Rough figures, taken from calculations and perturbed at random

With approximate HSE06, we obtain for a P–vacancy defect pair (P_In–V_In) in zinc-blende InP (#216) (remark: P_In–v_In can rearrange into a lower defect; v_In(0) can rearrange into a lower defect; the host may rearrange around v_In(0); v_In can rearrange into a lower defect) an Eb for neutral pair from neutral constituents (energy released on pairing) of 3.01 eV. With approximate HSE06, we obtain for a B–B defect pair (B_N–B_N) in h-BN (remark: B_N(+1) may not be converged) an Eb for B_N^{×} + B_N^{•} ⇌ (B_N–B_N)^{•} (energy released on pairing) of 3.18 eV. With approximate HSE06, we obtain for a Nb–vacancy defect pair (Nb_Hf–V_O) in monoclinic HfO2 an Eb for neutral pair from neutral constituents (energy released on pairing) of 0.96 eV. With approximate HSE06, we obtain for a Ge–Zn defect pair (Ge_Si–Zn_Si) in diamond cubic Si (#227) an Eb for Ge_Si^{×} + Zn_Si^{×} ⇌ (Ge_Si–Zn_Si)^{×} (energy released on pairing) of -0.22 eV. Calculations on a vacancy–H defect pair (V_Zn–H_i) in cubic ZnTe with approximate HSE06 yield an Eb for neutral pair from neutral constituents (energy released on pairing) of 2.47 eV. With approximate HSE06, we obtain for a Zn–H defect pair (Zn_Ga–H_i) in zinc-blende GaAs an Eb for EF at midgap (energy released on pairing) of 1.01 eV. Calculations on a La–Mg defect pair (La_Al–Mg_Al) in alpha-Al2O3 with approximate HSE06 yield an Eb for La_Al^{×} + Mg_Al′ ⇌ (La_Al–Mg_Al)′ (energy released on pairing) of 0.31 eV. Calculations on an As–P defect pair (As_Si–P_Si) in zinc-blende SiGe (#216) (alloy with ordered site occupancy) with approximate HSE06 (remark: As_Si–P_Si can rearrange into a lower defect; P_Si(+1) can rearrange into a lower defect) yield an Eb for EF at the VBM (energy released on pairing) of 0.04 eV. With approximate HSE06, we obtain for Ga on In's site next to a vacancy of O in bixbyite In2O3 (Ia-3) an Eb for EF at midgap (energy released on pairing) of 0.92 eV. With approximate HSE06, we obtain for a Cl–vacancy defect pair (Cl_Te–V_Cd) in zinc-blende CdTe (#216) an Eb for Cl_Te^{•} + V_Cd′′ ⇌ (Cl_Te–V_Cd)′ (energy released on pairing) of 1.14 eV. With approximate HSE06, we obtain for La on Hf's site next to La on Hf's site in HfZrO4 (Pc) (an ordered alloy) (remark: La_Hf–La_Hf(-2) can rearrange into a lower defect; La_Hf–La_Hf can rearrange into a lower defect) an Eb for EF at the CBM (energy released on pairing) of -0.58 eV. Calculations on a Cl–Ga defect pair (Cl_O–Ga_Zr) in m-ZrO2 with approximate HSE06 (remark: the host may rearrange around Cl_O–Ga_Zr(+4); the host may rearrange around Cl_O(+3); the host may rearrange around Ga_Zr(+2)) yield an Eb for Fermi level at the host's own trapped hole's level (energy released on pairing) of 2.14 eV. With approximate HSE06, we obtain for a Si–vacancy defect pair (Si_Al–V_N) in 2H-AlN (remark: Si_Al–v_N(+4) may not be converged) an Eb for Si_Al^{•} + V_N^{•••} ⇌ (Si_Al–V_N)^{••••} (energy released on pairing) of -1.53 eV. With approximate HSE06, we obtain for Al on Si's site next to interstitial C in 4H-SiC (P63mc) an Eb for EF at the CBM (energy released on pairing) of -0.76 eV. Calculations on a selenium divacancy (V_Se–V_Se) in 2H-WSe2 with approximate HSE06 yield an Eb for V_Se^{×} + V_Se^{×} ⇌ (V_Se–V_Se)^{×} (energy released on pairing) of 0.47 eV. Calculations on a Si–Sn defect pair (Si_C–Sn_C) in cubic C (#227) with approximate HSE06 yield an Eb for neutral pair from neutral constituents (energy released on pairing) of -4.41 eV. Calculations on Al on Si's site next to a vacancy of O in Si2N2O (Cmc21) with approximate HSE06 yield an Eb for Al_Si′ + V_O^{••} ⇌ (Al_Si–V_O)^{•} (energy released on pairing) of 2.13 eV. Calculations on a Fe–Zn defect pair (Fe_Ga–Zn_Ga) in beta-Ga2O3 with approximate HSE06 yield an Eb for Fe_Ga^{•} + Zn_Ga^{•} ⇌ (Fe_Ga–Zn_Ga)^{••} (energy released on pairing) of 0.15 eV. Calculations on a B–B defect pair (B_Mg–B_Mg) in periclase (MgO) with approximate HSE06 (remark: some electrons of B_Mg(-2) may be the host's own) yield an Eb for EF at the CBM (energy released on pairing) of 4.23 eV. With approximate HSE06, we obtain for a Si–vacancy defect pair (Si_Al–V_Al) in zinc-blende AlAs (#216) (remark: Si_Al–v_Al can rearrange into a lower defect; v_Al can rearrange into a lower defect) an Eb for Si_Al^{•} + V_Al′′′ ⇌ (Si_Al–V_Al)′′ (energy released on pairing) of 0.93 eV. Calculations on Cd on Ga's site next to In on Ga's site in wurtzite GaN (P63mc) with approximate HSE06 yield an Eb for Cd_Ga^{×} + In_Ga^{×} ⇌ (Cd_Ga–In_Ga)^{×} (energy released on pairing) of 0.12 eV. Calculations on Hf on In's site next to interstitial H in InGaZnO4 (P2/m) (an ordered alloy) with approximate HSE06 yield an Eb for neutral pair from neutral constituents (energy released on pairing) of 0.46 eV. Calculations on a sulfur divacancy (V_S–V_S) in molybdenite (MoS2) (#194) with approximate HSE06 (remark: v_S–v_S(-3) has its parts in two layers) yield an Eb for V_S′′ + V_S′ ⇌ (V_S–V_S)′′′ (energy released on pairing) of -0.14 eV. With approximate HSE06, we obtain for B on Si's site next to Ti on Hf's site in HfSiO4 (I41/amd) an Eb for neutral pair from neutral constituents (energy released on pairing) of 0.1 eV.